Surrogate-model predictions

| crystal | symmetry | case | theory | remark | result |
|---|---|---|---|---|---|
| wurtzite ZnO | - | Na occupying one Zn site next to Cr at an interstitial site | ML-predicted HSE06 | shallow levels aren't counted | ε(+1/0) referenced to the valence band edge 2.07 eV |
| cubic InP | F-43m | single O atom replacing P next to an extra C atom between lattice sites | estimated HSE06 | shallow levels aren't counted | ε(+1/0) above the valence band maximum 0.85 eV |
| monoclinic HfO2 | P21/c | Lu substituting for Hf paired with a vacant Hf site at nearest-neighbour distance | ML-HSE06 | shallow levels aren't counted | ε(-1/-3) referenced to the valence band edge 2.18 eV |
| 4H-SiC | - | Se on C's site next to interstitial F | ML-estimated HSE06 | shallow levels aren't counted | thermodynamic +1/0 level above the valence band 2.86 eV |
| zinc-blende GaAs | - | Te-on-As substitution paired with Mn at an interstitial site at nearest-neighbour distance | ML-predicted HSE06 | shallow levels aren't counted | position of the +2/+1 level above the VBM 0.55 eV |
| diamond cubic Si | Fd-3m | Si monovacancy immediately neighbouring an interstitial N atom | ML-HSE06 | shallow levels aren't counted | 0/-1 thermodynamic level (from VBM) 0.78 eV |
| bixbyite In2O3 | Ia-3 | F on the O sublattice with one S atom in place of a host O atom as its nearest neighbour | estimated HSE06 | shallow levels aren't counted | (+7/+5) level measured from the valence band maximum 0.46 eV |
| α-Al2O3 | - | complex of a C_Al substitution and tin on the aluminum site | surrogate HSE06 | shallow levels aren't counted | -4/-5 ionization level above the VBM 8.02 eV |
| wurtzite GaN | P63mc | boron substituting for gallium next to molybdenum in place of one gallium atom | estimated HSE06 | shallow levels aren't counted | transition level above valence band (+2/+1) 1.56 eV |
| α-quartz SiO2 | - | single Si vacancy as a nearest neighbour of Al occupying one Si site | ML-predicted HSE06 | shallow levels aren't counted | thermodynamic charge transition level (0/-1) from the valence band 2.16 eV |
| zinc-blende SiGe | - | interstitial H and Ta substituting for Si side by side, an ordered alloy | ML-predicted HSE06 | shallow levels aren't counted | ε(+2/0) − E_V 0.05 eV |
| β-Ga2O3 | C2/m | N_O-Si_O pair | estimated HSE06 | shallow levels aren't counted | location of ε(+3/+1) above the valence band edge 2.49 eV |
| rutile (TiO2) | - | Br substituting for O as a nearest neighbour of In on the Ti sublattice | ML-predicted HSE06 | shallow levels aren't counted | (+2/0) level measured from the valence band maximum 0.52 eV |
| β-Si3N4 | - | Hf on the Si sublattice adjacent to the In_Si substitutional defect | ML-HSE06 | shallow levels aren't counted | E(-2/-3) − E_VBM 5.33 eV |
| HfZrO4 | Pc | As occupying one Zr site with one Ga atom in place of a host Hf atom as its nearest neighbour, an ordered alloy | ML-estimated HSE06 | shallow levels aren't counted | location of ε(-2/-4) above the valence band edge 4.86 eV |
| rutile SnO2 | - | nearest-neighbour pair of a single Mg atom replacing Sn and Sc at a site normally held by Sn | ML-estimated HSE06 | shallow levels aren't counted | -1/-2 level relative to the VBM 1.61 eV |
| diamond | - | extra, interstitial fluorine atom beside nitrogen on the carbon site | ML-predicted HSE06 | shallow levels aren't counted | transition level above valence band (-1/-2) 5.21 eV |
| sinoite (Si2N2O) | - | Se-on-O substitution in the first coordination shell of I on the N sublattice | estimated HSE06 | shallow levels aren't counted | ε(+2/0) above the valence band maximum 3.46 eV |
| zircon, ZrSiO4 | - | Al_Zr-Sc_Si pair | ML-predicted HSE06 | shallow levels aren't counted | E(-1/-2) − E_VBM 1.53 eV |
| zinc-blende BAs | - | Sr on B's site next to interstitial K | ML-estimated HSE06 | shallow levels aren't counted | (+1/0) level measured from the valence band maximum 0.43 eV |
| MgO | Fm-3m | 1NN complex of one N atom in an interstitial position with one Al atom in place of a host Mg atom | estimated HSE06 | shallow levels aren't counted | +3/+2 level, VBM-referenced 0.68 eV |